Surrogate-model predictions

compound; functional; remark; work of separation [J/m²]
NiMnSb(110)/Ru(0001) interface; ML-r²SCAN+rVV10; -; 3.6
NdZn(111)/hexagonal La(0001) interface; ML-r²SCAN+rVV10; -; 2.1
Ti3AlC(110)/Co2B(110) interface; ML-r²SCAN+rVV10; -; 5
MnIr(112)/Cu(111) interface; ML-r²SCAN+rVV10; -; 3.4
Re(0001) on a Zr-terminated ZrB2(0001) substrate; ML-r²SCAN+rVV10; this method has passed no lab check, and failed one on pairs that react; 4.9
Ti2AlC(0001)/ilmenite-type CaSnO3(10-14) interface; ML-r²SCAN+rVV10; this method failed a lab check: work of separation; 3.8
P21/m TaSe3(10-1) on Fm-3m Rh(111); ML-r²SCAN+rVV10; -; 1.2
BiNbO4(010)/Ba3V2O8(0001) interface; ML-r²SCAN+rVV10; -; 0.8
K3Sb(10-10)/Sr2B2O5(100) interface; ML-r²SCAN+rVV10; -; 0.4
Ti3O(10-10)/ZrNi3(0001) interface; ML-r²SCAN+rVV10; -; 3.7
Mo2N(101)/Nb3Pt(110) interface; ML-r²SCAN+rVV10; -; 5.2
Ti2GaC(0001)/MgB9N(0001) interface; ML-r²SCAN+rVV10; this method failed a lab check: work of separation; 3.7